{"compound": "Cd2SrNaGeSi", "space_group": "P21/m", "method": "ML-r2SCAN+rVV10", "bulk modulus K [GPa]": 47.1}
{"compound": "Ti(0001)/scheelite-type CaWO4(112)", "method": "ML-r2SCAN+rVV10", "remark": "this method failed a lab check", "ideal work of separation [J/m^2]": 2.66}
{"compound": "Cu2Ge", "space_group": "Pnma", "system": "(013) face", "method": "ML-DFT-r2SCAN", "workfunction [eV]": 4.68}
{"compound": "non-crystalline Si–Mg–O–N (31.3 at.% Si, 6.4 at.% Mg, 48.6 at.% O and 13.7 at.% N)", "method": "ML-DFT-r2SCAN", "remark": "a learned potential made the glass", "per-atom formation energy [eV/atom]": -2.43}
{"compound": "tantalum hemicarbide (Ta2C)", "space_group": "P-3m1", "system": "(01-11) face", "method": "ML-r2SCAN+rVV10", "γ_surf [J/m^2]": 3.03}
{"compound": "Mg3Ce10La5Te12", "space_group": "P4/n", "system": "(001) face", "method": "ML-DFT-r2SCAN", "workfunction [eV]": 2.78}
{"compound": "Pt9PdCr2", "space_group": "P4/mmm", "method": "ML-DFT-r2SCAN", "enthalpy of formation [eV/atom]": -0.24}
{"compound": "Fm-3m Al(100) on Pnnm RuSb2(010)", "method": "ML-r2SCAN+rVV10 with HSE06 band edges", "remark": "this method failed a lab check", "n-type Schottky barrier height [eV]": -0.15}
{"compound": "junction between BiInO3 and LaScO3 (substrate: PbHfO3(001))", "method": "an ML model of a dielectric-dependent hybrid + spin-orbit coupling", "remark": "this method failed a lab check", "valence band offset of the first layer with respect to the second layer [eV]": 0.81}
{"compound": "copper (Cu)", "space_group": "P63/mmc", "system": "dilute solid solution of manganese", "method": "ML-DFT-r2SCAN", "solution enthalpy referenced to the pure solute element [eV]": 0.17}
{"compound": "ordered Cd0.25Zn0.75Se", "space_group": "Pmn21", "system": "Li-for-Zn substitution (Li_Zn)", "method": "an ML model of the study of a defect (r2SCAN+rVV10, against HSE06's band edges, with one trapped carrier's self-interaction removed)", "remark": "further charges may be stable", "defect formation energy for a midgap Fermi level, minimized over the allowed atomic chemical potentials [eV]": 0.00}
{"compound": "zinc nitrate (Zn(NO3)2)", "space_group": "P21/c", "method": "ML-r2SCAN+rVV10", "bulk modulus K [GPa]": 37.3}
{"compound": "AgSb2", "space_group": "P21/c", "system": "temperature: 300", "method": "ML-r2SCAN+rVV10", "average LTC at room temperature excluding isotope scattering, from r2SCAN Boltzmann transport calculations [W m⁻¹ K⁻¹]": 0.96}
{"compound": "AgRu2Ga2", "space_group": "P4/mbm", "system": "(221) face", "method": "ML-r2SCAN+rVV10", "workfunction [eV]": 4.67}
{"compound": "neodymium metaborate (NdB3O6)", "space_group": "C2/c", "system": "at a temperature of 300 K", "method": "ML-DFT-r2SCAN", "k_L (no isotope scattering) [W m⁻¹ K⁻¹]": 5.9}
{"compound": "CuV12Ge3", "space_group": "Pmmm", "system": "(010) face", "method": "an ML model of the study of adsorption in HSE06 (starting from r2SCAN+rVV10's structures)", "adsorption energy E_ads of H at the HSE06 level [eV]": -1.17}
{"compound": "NiAs2/GaAs(001) interface", "method": "ML-DFT-r2SCAN", "interfacial energy per unit area (γ_int) [J/m^2]": 1.08}
{"compound": "non-crystalline Zr19.5Al16.6O63.9", "method": "ML-r2SCAN with HSE06's shift", "remark": "a learned potential made the glass; this method failed a lab check", "predicted E_Tauc [eV]": 5.33}
{"compound": "Rb2PtCl6(111) [Fm-3m] deposited on BaS(100) [Fm-3m]", "method": "ML-r2SCAN+rVV10 with HSE06 band edges", "valence band offset of the film with respect to the substrate [eV]": -1.97}
{"compound": "CsIr3Si2", "space_group": "P6/mmm", "method": "ML-DFT-r2SCAN", "enthalpy of formation [eV/atom]": -0.39}
{"compound": "amorphous As23Ge14Se63", "method": "ML-DFT-r2SCAN", "remark": "a learned potential made the glass", "static dielectric constant": 9.3}
{"compound": "Sn2ScNa2K2As", "space_group": "P-6m2", "method": "ML-DFT-r2SCAN", "intraband plasma frequency [eV]": 1.25}
{"compound": "MnCd2MgSe4", "space_group": "I-4", "system": "(101) face", "method": "ML-r2SCAN+rVV10", "γ_surf [J/m^2]": 0.63}
{"compound": "TiCu6Zn5", "space_group": "Cmmm", "method": "ML-DFT-r2SCAN", "predicted electronic band gap [eV]": 0.00}